MoSSe monolayer (Se side down) in contact with Ta₂Se by ML-r2SCAN+rVV10 -> W_ad (unrelaxed) 0.3 J/m2
K₄ThO₄ (P1̄) by ML-r2SCAN -> effective hole mass 8 m₀
amorphous As36Si19Se45 by ML-r2SCAN+rVV10 (remark: a learned potential made the glass) -> E 16 GPa
amorphous Ge₃₀Se₁₉Si₈Te₄₃ by ML-r2SCAN+rVV10 (remark: a learned potential made the glass) -> formation energy per atom 0.0 eV/atom
LaTiZn₇Au₂ (C2/c) by ML-r2SCAN -> plasma frequency ω_p 2.9 eV
GaB₇H₁₀C₇Br₂N (P1̄) by ML-r2SCAN+rVV10 -> formation energy from the elements -0.2 eV/atom
Ru5Pd (C2/m) by ML-r2SCAN -> shear elastic modulus 169 GPa
W(110) [Im3̄m] deposited on cubic GaP(110), lattice match 2 by ML-r2SCAN+rVV10 (remark: this method failed a lab check) -> interface separation energy 3.2 J/m2
amorphous Al₀.₇₈Ca₀.₂₂OxNy (N/(N+O) = 0.47) by ML-r2SCAN+rVV10 (remark: a learned potential made the glass) -> formation energy per atom -2.3 eV/atom
Hf3Te5Pb3O4F18 (I41/a) by ML-r2SCAN -> static k value 19
NbAu2 (I4/mmm), (110) surface by ML-r2SCAN -> CO adsorption energy (r2SCAN) -1.8 eV
Li₄P₂S₆ (P3̄m1), Cl_S by ML-HSE06 (remark: further charges may be stable) -> transition level ε(0/+) measured from the VBM 1.9 eV
Cmcm ZrSi(001) on I4/m Ga2Te5(101) by ML-r2SCAN+rVV10 with HSE06 band edges (remark: this method failed a lab check) -> n-SBH 0.6 eV
orthorhombic NdGaO₃(001) deposited on cubic Al(111) by ML-r2SCAN+rVV10 (remark: this method failed a lab check) -> interface separation energy 1.8 J/m2
amorphous Zr₀.₄₄Ca₀.₂₇Sn₀.₁₅Ti₀.₁₄O₁.₇₃ by ML-r2SCAN (remark: a learned potential made the glass) -> total dielectric constant (electronic + ionic) 19
non-crystalline HfO₂-ZrO₂-ZnO-SiO₂ (12 mol% ZrO₂, 8 mol% ZnO and 5 mol% SiO₂, balance HfO₂) by ML-r2SCAN (remark: a learned potential made the glass) -> total dielectric constant (electronic + ionic) 19